Machine-learning estimates, not calculations

ML-predicted r2SCAN+rVV10 run on P6₃/mmc Pm (0001) grown on I4/mcm Ni₂B (110) finished: ideal work of separation = 3.9 J/m^2
ML-predicted r2SCAN+rVV10 run on Cmcm Fe₃Al₂Si₄ (021) grown on P6₃mc InN (10-10) (remark: this method failed a lab check: work of separation) finished: ideal work of separation = 2.4 J/m^2
ML-predicted r2SCAN+rVV10 run on Pmc2₁ AlInN₂ (100) [wurtzite (11-20)] grown on I4₁/amd TiO₂ (101) finished: ideal work of separation = 1.4 J/m^2
ML-predicted r2SCAN+rVV10 run on Co2Si-type Ni₂Si (210)–Au (001) interface (remark: this method has passed no lab check, and failed one on pairs that react) finished: ideal work of separation = 2.9 J/m^2
ML-predicted r2SCAN+rVV10 run on Pnnm FeSe2(001) on P42/mnm TiO2(101) finished: ideal work of separation = 0.6 J/m^2
ML-predicted r2SCAN+rVV10 run on Pm-3m LaPd₃ (110) grown on P6₃/mmc Hf (10-11) finished: ideal work of separation = 3.9 J/m^2
ML-predicted r2SCAN+rVV10 run on Pbcn AlTaO₄ (010) grown on Pnma TlAgTe (001) finished: ideal work of separation = 0.7 J/m^2
ML-predicted r2SCAN+rVV10 run on Cmcm ScGe2(010) on I-4 Cu2ZnSnS4(001) (remark: this method failed a lab check: work of separation) finished: ideal work of separation = 2.2 J/m^2
ML-predicted r2SCAN+rVV10 run on Pm-3m LiTl (110) grown on Pm-3n V₃Sb (100) finished: ideal work of separation = 2 J/m^2
ML-predicted r2SCAN+rVV10 run on R-3m MoB₂ (10-14) grown on Fm-3m Ir₂P (100) finished: ideal work of separation = 4.9 J/m^2
ML-predicted r2SCAN+rVV10 run on P6/mmm VB₂ (10-12) grown on Fm-3m Ni (110) finished: ideal work of separation = 4 J/m^2
ML-predicted r2SCAN+rVV10 run on Im-3m Na (110) grown on Cmcm CaTi₂O₄ (001) finished: ideal work of separation = 0.6 J/m^2
ML-predicted r2SCAN+rVV10 run on Fd-3m YPt₂ (100) grown on Pm-3m YbHg (110) finished: ideal work of separation = 2.7 J/m^2
ML-predicted r2SCAN+rVV10 run on Re(0001) on B-ended AlB2(0001) (aluminium diboride structure) (remark: this method has passed no lab check, and failed one on pairs that react) finished: ideal work of separation = 4.3 J/m^2
ML-predicted r2SCAN+rVV10 run on Pm-3m SmRh (100) grown on Pm-3m SrTiO₃ (100) (remark: this method failed a lab check: work of separation) finished: ideal work of separation = 2.7 J/m^2
ML-predicted r2SCAN+rVV10 run on P4/mmm PdHg(110) on P21/c NdCuS2(001) (remark: this method failed a lab check: work of separation) finished: ideal work of separation = 1 J/m^2